Values estimated by a neural network

1. gold(111)/monolayer bismuth oxychloride: ML-r2SCAN+rVV10 with HSE06 band edges (remark: this method failed a lab check) n-type barrier height 0.13 eV
2. Ta2Se/monolayer MoSSe (Se side down): ML-r2SCAN+rVV10 with HSE06 band edges (remark: this method failed a lab check) n-type barrier height 0.41 eV
3. rhodium(100)/monolayer WSi2N4: ML-r2SCAN+rVV10 with HSE06 band edges (remark: this method failed a lab check) n-type barrier height 1.03 eV
4. monolayer BiOBr on Y(0001): ML-r2SCAN+rVV10 with HSE06 band edges (remark: this method failed a lab check) n-type barrier height -0.71 eV